Compound & Functional & Remark & Result \\
\hline
interface of β-AlGaO$_{3}$ with β-AlGa$_{0.5}$In$_{0.5}$O$_{3}$ on a (010) β-Al$_{0.25}$In$_{0.5}$Ga$_{1.25}$O$_{3}$ substrate & an ML model of a dielectric-dependent hybrid + SOC & this method failed a lab check & VBM of β-AlGaO$_{3}$ relative to β-AlIn$_{0.5}$Ga$_{0.5}$O$_{3}$ 0.1 eV \\
LaGaO3/La0.5Y0.5Sc0.5Lu0.5O3 on AgNbO3(001) & an ML model of a dielectric-dependent hybrid + SOC & this method failed a lab check & VBM of LaGaO$_{3}$ relative to La$_{0.5}$Y$_{0.5}$Sc$_{0.5}$Lu$_{0.5}$O$_{3}$ -0.4 eV \\
interface of SrTiO$_{3}$ with KNb$_{0.25}$Ta$_{0.75}$O$_{3}$ on a (001) Ba$_{0.5}$Sr$_{0.5}$Hf$_{0.25}$Sn$_{0.75}$O$_{3}$ substrate & an ML model of a dielectric-dependent hybrid + SOC & this method failed a lab check & VBM of SrTiO$_{3}$ relative to KTa$_{0.75}$Nb$_{0.25}$O$_{3}$ 0.3 eV \\
interface of K$_{0.5}$Na$_{0.5}$Ta$_{0.75}$Sb$_{0.25}$O$_{3}$ with AgNbO$_{3}$ on a (001) NdGaO$_{3}$ substrate & an ML model of a dielectric-dependent hybrid + SOC & this method failed a lab check & VBM of K$_{0.5}$Na$_{0.5}$Ta$_{0.75}$Sb$_{0.25}$O$_{3}$ relative to AgNbO$_{3}$ -1.5 eV \\
interface of β-Al$_{0.25}$In$_{0.25}$Ga$_{1.5}$O$_{3}$ with β-Ga$_{1.5}$Al$_{0.5}$O$_{3}$ on a ($\bar{2}$01) β-Al$_{1.5}$Ga$_{0.5}$O$_{3}$ substrate & an ML model of a dielectric-dependent hybrid + SOC & this method failed a lab check & VBM of β-Al$_{0.25}$In$_{0.25}$Ga$_{1.5}$O$_{3}$ relative to β-Al$_{0.5}$Ga$_{1.5}$O$_{3}$ 0.2 eV \\
Na0.5Ag0.5NbO3/SrTiO3 on Ba0.5Pb0.5Zr0.5Ge0.5O3(001) & an ML model of a dielectric-dependent hybrid + SOC & this method failed a lab check & VBM of Na$_{0.5}$Ag$_{0.5}$NbO$_{3}$ relative to SrTiO$_{3}$ 0.3 eV \\
interface of β-Al$_{0.5}$In$_{0.25}$Ga$_{1.25}$O$_{3}$ with β-Ga$_{1.5}$Al$_{0.5}$O$_{3}$ on a (010) β-Al$_{0.25}$Ga$_{1.75}$O$_{3}$ substrate & an ML model of a dielectric-dependent hybrid + SOC & this method failed a lab check & VBM of β-Al$_{0.5}$In$_{0.25}$Ga$_{1.25}$O$_{3}$ relative to β-Al$_{0.5}$Ga$_{1.5}$O$_{3}$ 0.0 eV \\
interface of Ag$_{0.5}$Na$_{0.5}$SbO$_{3}$ with PbGe$_{0.75}$Zr$_{0.25}$O$_{3}$ on a (001) Ca$_{0.5}$Pb$_{0.5}$Zr$_{0.5}$Ge$_{0.5}$O$_{3}$ substrate & an ML model of a dielectric-dependent hybrid + SOC & this method failed a lab check & VBM of Na$_{0.5}$Ag$_{0.5}$SbO$_{3}$ relative to PbZr$_{0.25}$Ge$_{0.75}$O$_{3}$ -0.3 eV \\
interface of β-Ga$_{1.5}$Al$_{0.5}$O$_{3}$ with β-Al$_{1.25}$In$_{0.25}$Ga$_{0.5}$O$_{3}$ on a ($\bar{2}$01) β-AlIn$_{0.5}$Ga$_{0.5}$O$_{3}$ substrate & an ML model of a dielectric-dependent hybrid + SOC & this method failed a lab check & VBM of β-Al$_{0.5}$Ga$_{1.5}$O$_{3}$ relative to β-Al$_{1.25}$In$_{0.25}$Ga$_{0.5}$O$_{3}$ 0.2 eV \\
β-Al0.5In0.5GaO3/β-Y2O3 on β-Ga2O3(−201) & an ML model of a dielectric-dependent hybrid + SOC & this method failed a lab check & VBM of β-Al$_{0.5}$In$_{0.5}$GaO$_{3}$ relative to β-Y$_{2}$O$_{3}$ 0.3 eV \\
Sr0.5Pb0.5Zr0.75Ti0.25O3/Ba0.5Sr0.5ZrO3 on BaZrO3(001) & an ML model of a dielectric-dependent hybrid + SOC & this method failed a lab check & VBM of Sr$_{0.5}$Pb$_{0.5}$Zr$_{0.75}$Ti$_{0.25}$O$_{3}$ relative to Ba$_{0.5}$Sr$_{0.5}$ZrO$_{3}$ 1.0 eV \\
AgTaO3/SrHfO3 on SrTiO3(001) & an ML model of a dielectric-dependent hybrid + SOC & this method failed a lab check & VBM of AgTaO$_{3}$ relative to SrHfO$_{3}$ 1.0 eV \\
interface of β-Al$_{0.75}$In$_{0.5}$Ga$_{0.75}$O$_{3}$ with β-Ga$_{1.5}$Al$_{0.5}$O$_{3}$ on a (010) β-Al$_{0.5}$Ga$_{1.5}$O$_{3}$ substrate & an ML model of a dielectric-dependent hybrid + SOC & this method failed a lab check & VBM of β-Al$_{0.75}$In$_{0.5}$Ga$_{0.75}$O$_{3}$ relative to β-Al$_{0.5}$Ga$_{1.5}$O$_{3}$ 0.0 eV \\
KNbO3/PbTiO3 on BiAl0.5Y0.5O3(001) & an ML model of a dielectric-dependent hybrid + SOC & this method failed a lab check & VBM of KNbO$_{3}$ relative to PbTiO$_{3}$ -1.2 eV \\
LaAlO3/La0.5Y0.5AlO3 on BaTiO3(001) & an ML model of a dielectric-dependent hybrid + SOC & this method failed a lab check & VBM of LaAlO$_{3}$ relative to La$_{0.5}$Y$_{0.5}$AlO$_{3}$ 0.2 eV \\
PbHfO3/KNbO3 on Y0.5Bi0.5LuO3(001) & an ML model of a dielectric-dependent hybrid + SOC & this method failed a lab check & VBM of PbHfO$_{3}$ relative to KNbO$_{3}$ 0.5 eV \\
interface of β-Ga$_{2}$O$_{3}$ with β-AlGa$_{0.75}$In$_{0.25}$O$_{3}$ on a (010) β-AlGaO$_{3}$ substrate & an ML model of a dielectric-dependent hybrid + SOC & this method failed a lab check & VBM of β-Ga$_{2}$O$_{3}$ relative to β-AlIn$_{0.25}$Ga$_{0.75}$O$_{3}$ 0.1 eV \\
β-Al0.75Ga1.25O3/β-Al1.5Ga0.5O3 on β-Al1.5In0.5O3(001) & an ML model of a dielectric-dependent hybrid + SOC & this method failed a lab check & VBM of β-Al$_{0.75}$Ga$_{1.25}$O$_{3}$ relative to β-Al$_{1.5}$Ga$_{0.5}$O$_{3}$ 0.2 eV \\
interface of PbZrO$_{3}$ with Sr$_{0.5}$Ba$_{0.5}$TiO$_{3}$ on a (001) Sr$_{0.5}$Pb$_{0.5}$ZrO$_{3}$ substrate & an ML model of a dielectric-dependent hybrid + SOC & this method failed a lab check & VBM of PbZrO$_{3}$ relative to Ba$_{0.5}$Sr$_{0.5}$TiO$_{3}$ 0.4 eV \\
interface of KTaO$_{3}$ with AgNbO$_{3}$ on a (001) YGa$_{0.25}$Lu$_{0.75}$O$_{3}$ substrate & an ML model of a dielectric-dependent hybrid + SOC & this method failed a lab check & VBM of KTaO$_{3}$ relative to AgNbO$_{3}$ -0.9 eV \\
interface of β-Ga$_{0.75}$Al$_{1.25}$O$_{3}$ with β-In$_{0.25}$Al$_{0.75}$GaO$_{3}$ on a (001) β-Al$_{2}$O$_{3}$ substrate & an ML model of a dielectric-dependent hybrid + SOC & this method failed a lab check & VBM of β-Al$_{1.25}$Ga$_{0.75}$O$_{3}$ relative to β-Al$_{0.75}$In$_{0.25}$GaO$_{3}$ -0.3 eV \\
β-Al0.25In0.25Ga1.5O3/β-Al1.25Ga0.75O3 on β-Al0.25In0.25Ga1.5O3(001) & an ML model of a dielectric-dependent hybrid + SOC & this method failed a lab check & VBM of β-Al$_{0.25}$In$_{0.25}$Ga$_{1.5}$O$_{3}$ relative to β-Al$_{1.25}$Ga$_{0.75}$O$_{3}$ 0.2 eV \\
CaSn0.5Ti0.5O3/K0.5Ag0.5Ta0.5Nb0.5O3 on Ba0.5Pb0.5Sn0.5Ti0.5O3(001) & an ML model of a dielectric-dependent hybrid + SOC & this method failed a lab check & VBM of CaSn$_{0.5}$Ti$_{0.5}$O$_{3}$ relative to K$_{0.5}$Ag$_{0.5}$Ta$_{0.5}$Nb$_{0.5}$O$_{3}$ -0.6 eV \\
interface of KNb$_{0.25}$Ta$_{0.75}$O$_{3}$ with NaNbO$_{3}$ on a (001) BaSnO$_{3}$ substrate & an ML model of a dielectric-dependent hybrid + SOC & this method failed a lab check & VBM of KTa$_{0.75}$Nb$_{0.25}$O$_{3}$ relative to NaNbO$_{3}$ -0.1 eV \\